# Machine-learning estimates for materials that may not exist (not simulated directly)

a film of CrP₂ on H-terminated diamond(111) was studied in ML-r²SCAN, where its γ_int equals 0.65 J/m^2.

a film of ScPd₂Ga on AlN(0001̄) was studied in ML-r²SCAN, where its γ_int equals 1.42 J/m^2.

Within ML-r²SCAN, a film of Mo₂B on O-terminated diamond(001) is found to have a γ_int of -1.21 J/m^2.

Ta2Si on AlP(110) was studied in ML-r²SCAN, where its γ_int equals 1.50 J/m^2.

Within ML-r²SCAN, ScNi2Ga on GaN(10-10) is found to have a γ_int of 0.27 J/m^2.

a film of Sr₅Si₃ on InGaAs₂(110) was studied in ML-r²SCAN, where its γ_int equals -0.74 J/m^2.

a film of Zr₅Te₄ on AlN(0001̄) was studied in ML-r²SCAN, where its γ_int equals 1.91 J/m^2.

ZrNi3 on InAlAs2(110) was studied in ML-r²SCAN, where its γ_int equals 0.82 J/m^2.

Be on AlSb(001) was studied in ML-r²SCAN, where its γ_int equals 1.60 J/m^2.

a film of HfSi on Cd₂SeTe(110) was studied in ML-r²SCAN, where its γ_int equals 0.75 J/m^2.

Within ML-r²SCAN, a film of Nb₃Ir on ZnTe(110) is found to have a γ_int of 1.23 J/m^2.

CrB on β-Ga2O3(100) was studied in ML-r²SCAN, where its γ_int equals 2.36 J/m^2.

VSi2 on GaAs(001) was studied in ML-r²SCAN, where its γ_int equals 1.71 J/m^2.

Within ML-r²SCAN, a film of ErSi on CdS(101̄0) is found to have a γ_int of -1.25 J/m^2.

IrGa on 6H-SiC(000-1) was studied in ML-r²SCAN, where its γ_int equals 0.99 J/m^2.

Within ML-r²SCAN, a film of PdSn on AlGaN₂(0001̄) is found to have a γ_int of 2.17 J/m^2.